ML-r²SCAN gives triclinic intermetallic Ag<sub>2</sub>Al<sub>13</sub> (P-1) an ε<sub>2</sub> at 633 nm of 29.4.

ML-r2SCAN+rVV10 predicts that cubic lead lutetium selenide PbLu<sub>4</sub>Se<sub>3</sub> (Pm-3m) has a volume of 23.8 Å³/atom.

ML-r2SCAN+D4 gives rhombohedral terbium yttrium carbide TbYC (R3m) a Young's modulus of elasticity of 73 GPa.

ML-r2SCAN+rVV10 gives Y3ScTe4 (Cmmm) an interband contribution to ε<sub>2</sub> at 5 eV of 9.7.

ML-r2SCAN+U predicts that Ba2Mn2ClF7 (P21/m) has a hole DOS effective mass of 14.6 mₑ.

ML-r2SCAN+rVV10 shifted to the HSE06 gap gives monoclinic C<sub>8</sub>H<sub>10</sub>Cl<sub>2</sub>N<sub>6</sub>Mn (C2/c) a birefringence value (Δn) at λ = 589 nm of 0.222.

ML-r²SCAN gives tetragonal intermetallic La<sub>2</sub>Au<sub>3</sub>Zn<sub>4</sub>Sc (P-4m2) a formation energy E<sub>f</sub> calculated with spin–orbit coupling (SOC) of -0.61 eV/atom.

ML-r²SCAN predicts that orthorhombic intermetallic TiPdIrPt (Pmmm) has a R(633 nm) of 64.5 %.

ML-HSE predicts that rhombohedral silver gold sulfide Ag<sub>3</sub>AuS<sub>2</sub> (R32) has an estimated SOC-corrected minimum direct gap of 2.26 eV.

ML-r2SCAN+rVV10 gives LiMnUSe4 (Imma) a spin polarization P at the Fermi energy of 100 %.

ML-r²SCAN gives monoclinic intermetallic HfNbMo<sub>4</sub> (C2/m) a cohesion energy calculated with SO coupling of 5.92 eV/atom.

ML-r²SCAN predicts that hexagonal francium magnesium titanium bromide Fr<sub>3</sub>MgTiBr<sub>9</sub> (P6<sub>3</sub>22) has a volume of 36.6 Å³/atom.

ML-r²SCAN gives Sr4PtS6 (R-3c) a v<sub>t</sub> of 2.68 km s⁻¹.

ML-r²SCAN predicts that C11H12N2Cl3S (P-1) has a r2SCAN E<sub>g</sub> w/o SOC of 2.42 eV.

ML-r²SCAN gives SrN2 (P21/m) (at 300 K) a percentage contribution of tunneling to thermal conductivity of 7.2.

ML-r²SCAN gives orthorhombic Ba<sub>2</sub>SeO<sub>5</sub> (Pna2<sub>1</sub>) a highest longitudinal piezoelectric constant e of 0.82 C m⁻².